README: all listed values are machine-learned estimates of what the stated method would give and should not be cited as calculations or measurements. Some random noise has been added.

With exchange and correlation described by estimated r²SCAN, the relaxed interfacial work of separation for a film of Cr(110) on N-ended antiperovskite-type Ti3AlN(001) with 0.38 ML of nitrogen at the interface (remark: not checked against measurements) is 2.3 J m⁻².
Entry for the As–Cl complex (As_O–Cl_i) in bromellite (BeO): estimated HSE complex binding energy (isolated defects minus complex) for neutral pair from neutral constituents = 1.2 eV.
Estimated relaxed interfacial work of separation for the Co(0001)/HfO2(111) (baddeleyite type) boundary decorated with 4.1 atoms/nm² of oxygen (remark: not checked against measurements) (estimated r²SCAN): 1.2 J m⁻².
Evaluating the relaxed work of separation (impurity left on the energetically preferred surface) for the Re(0001)/wurtzite-type ZnO(10-10) junction incorporating 1.2e15 nitrogen atoms per square centimetre (remark: not checked against measurements) with estimated r²SCAN gives 0.3 J m⁻².
If you need the interfacial segregation energy for an interface between Hf0.6Mg0.4O1.6 and Si(100) containing a single silver interstitial (remark: an idealized interface; a learned potential made the glass), estimated r²SCAN gives -1.2 eV.
